{"compound": "Ni2B (101) [I4/mcm] on CaSe (100) [Fm-3m]", "method": "ML-r2SCAN+rVV10 with HSE06 band edges", "remark": "this method failed a lab check", "electron barrier [eV]": 1.08}
{"compound": "SnO2 (100) [P4_2/mnm] with a LaP (100) [Fm-3m] overlayer, coincidence cell 4", "method": "ML-r2SCAN+rVV10 with HSE06 band edges", "valence offset (film less substrate) [eV]": 3.49}
{"compound": "SiYAlOxNy glass (Si:Y:Al = 56:35:9, O:N = 60:40)", "method": "ML-HSE06", "remark": "a learned potential made the glass", "estimated gap with tail states [eV]": 4.36}
{"compound": "Hg5Si3", "space_group": "P6_3/mcm, No. 193", "system": "mercury vacancy hopping, path: the easiest", "method": "ML-r2SCAN on a learned potential's paths", "migration barrier [eV]": 0.31}
{"compound": "amorphous Ge68W21Zn11 oxide", "method": "ML-r2SCAN with HSE06's shift", "remark": "a learned potential made the glass; this method failed a lab check", "estimated Tauc gap [eV]": 4.51}
{"compound": "BaPb2O3", "space_group": "C2/c", "system": "(010) surface, from the bulk band edges", "method": "ML-HSE06", "ionization potential [eV]": 4.34}
{"compound": "NbP (001) [I4_1md]/NiFe2O4 (100) [Imma] [spinel (110)] interface", "method": "ML-r2SCAN+rVV10", "remark": "this method failed a lab check", "work of separation [J/m²]": 3.50}
{"compound": "Ga2ScSb3", "space_group": "I-4m2, No. 119", "method": "ML-r2SCAN and r2SCAN+rVV10", "static dielectric constant": 17.7}